Surrogate-model predictions

ML-HSE06 gives N on O's site next to Re on Zn's site in wurtzite ZnO (space group P63mc) a pair binding energy for N_O^{0} + Re_Zn^{+2} -> (N_O-Re_Zn)^{+2} (positive = bound) of 2.05 eV.